Estimates, from a fitted model

Columns: ML-estimated Vickers hardness [GPa]; ML-estimated total thermal conductivity [W/(cm K)]; ML-estimated atomic volume [Å³]; ML-estimated bulk modulus B [GPa]
Zr2SeB: 9.2 0.20 17.27 140
BePt2Se3: 3.79 0.063 18.73 95
V<sub>3</sub>O<sub>2</sub>: 9.6 0.12 10.17 212
Li2Ti2Si4O13: 9.4 0.042 10.92 111
ZnSiN<sub>1.98</sub>Re<sub>0.02</sub>Yb<sub>0.02</sub>O<sub>0.03</sub>: 18.2 0.13 10.59 204
Y<sub>0.25</sub>La<sub>0.75</sub>H<sub>1.88</sub>: 3.33 0.29 14.31 69
Sr<sub>25</sub>O<sub>21</sub>: 3.78 0.052 18.85 79
Na<sub>2</sub>Mn<sub>3</sub>S<sub>4</sub> [P2/c, No. 13]: 1.63 0.023 20.7 40.0
Zn<sub>4</sub>O: 2.62 0.15 14.68 75
Co<sub>5</sub>Ge<sub>3</sub> [C2/c, No. 15]: 6.7 0.08 12.13 183
CoFeRhSc: 4.15 0.43 14.06 156
RhNiB4: 16.9 0.29 8.30 248
Hf<sub>1.3</sub>H<sub>2</sub>Sn<sub>1.7</sub>: 3.80 0.23 14.50 90
MnZnCoTcC: 6.4 0.10 11.69 177
Nb<sub>0.9</sub>Hf<sub>0.1</sub>Si<sub>2</sub>: 12.8 0.23 14.69 187
HfTaTiNiZr: 6.1 0.080 18.26 133